Tl3Ca2PaTe6 (space group No. 12) by ML-r2SCAN+rVV10 shifted to the HSE06 gap → predicted onset above band gap 0.65 eV
Cs3AlS3 (space group No. 12) by ML-r2SCAN+rVV10 shifted to the HSE06 gap → onset of direct absorption at 1 per μm 4.2 eV
Pt3Cu2Au3B (space group No. 189) by ML-r2SCAN → net magnetic moment 0.00 μB/atom
amorphous Al0.68Si0.16Zn0.16O1.091N0.273 by ML-r2SCAN+rVV10 (remark: a learned potential made the glass) → mean coordination of the cations 4.3
Ba2Sc2As2O (space group No. 139) by ML-r2SCAN → interband ε2 (1 eV) 8
C13H15BiO4 (space group No. 2) by ML-r2SCAN + spin-orbit coupling → conduction spin splitting coefficient α 0.000 eV Å
La6FeAg5Sn6 (space group No. 59) by ML-r2SCAN → volume 27 Å³/atom
CrFe6Al3 (space group No. 11) by ML-r2SCAN → rms Fermi velocity 2.3 ×10⁵ m/s
TiTaAlIn (space group No. 47) by ML-r2SCAN → interband ε2 (1 eV) 33
NiSe2 (space group Pnnm) by ML-r2SCAN → vibrational free energy (1000 K) -394 meV/atom
La3Sr5 (space group No. 65) by ML-r2SCAN → states at Fermi level 0.9 per eV per atom
Ca2Ir3Al9 (space group Cmcm) by ML-r2SCAN → longitudinal sound speed 6.0 km/s
Na2PdCl6 (space group No. 148) by ML-r2SCAN + spin-orbit coupling → valence spin splitting coefficient α 0.000 eV Å
ZrAuTe4 (space group No. 12) by ML-r2SCAN+rVV10 → cohesive energy with spin-orbit coupling 3.6 eV/atom
LiMnTi2 (space group No. 225) by ML-r2SCAN → cohesive energy 3.5 eV/atom
VMn5Ga2 (space group No. 2) by ML-r2SCAN → mean interband ε2 from 800 to 2500 nm 32